Estimates only: a machine-learned model predicted what each named method would give, and no value below is a calculation or measurement. Some random noise has been added.

In this work, the work of separation for a layer of Pb (001) on a substrate of RuSi (110) with hydrogen impurities at 1.0e15 cm⁻² sandwiched between them (remark: not checked against measurements) at the surrogate r²SCAN level is 0.4 J m⁻².
The table lists the surrogate r2SCAN+rVV10 relaxed interfacial work of separation for Ag (001) in contact with tetragonal zirconia-structured ZrO$_{2}$ (101) across an interface containing 2.9 boron atoms per square nanometre (remark: this method failed a lab check: a work of adhesion's change between two substrates) as 0.7 J m⁻².
Method: surrogate r²SCAN; property: relaxed adhesion energy (work per area to split the interface, minimized over which surface keeps the impurity); structure: the Ta (110)/corundum-structured Al$_{2}$O$_{3}$ (11-20) interface after the addition of 7.0 oxygen atoms per square nanometre (remark: not checked against measurements); value: about 2.1 J m⁻².
For Ir (111)/MoB$_{2}$ (01-12) with chlorine impurities at 2.3e14 cm⁻² between film and substrate (remark: this method has passed no lab check, and failed one on pairs that react), we find the surrogate r2SCAN+rVV10 work of separation (relaxed separated slabs minus the joined interface, per unit area, with the impurity on its preferred side) to be 1.96 J m⁻².
